Calculated results with some random noise added

Task: estimate the approximate HSE06 result for N replacing O neighboring Zr replacing Al in alpha-Al2O3 in R-3c.
Answer: ε(0/−) − E_v 6.85 eV

Task: estimate the approximate HSE06 result for Mg replacing Al neighboring O replacing N in AlN (remark: at or just beyond a band edge in HSE06).
Answer: ε(0/2−) − E_v 5.8 eV

Task: estimate the approximate HSE06 result for Hf replacing Zr neighboring Ti replacing Zr in monoclinic ZrO2 in P21/c.
Answer: ε(0/−) − E_v 4.13 eV